triclinic magnesium pyroborate | ML-r2SCAN, quasi-harmonic to first order | mean linear thermal expansion coefficient at 300 K from r2SCAN: 9 10⁻⁶/K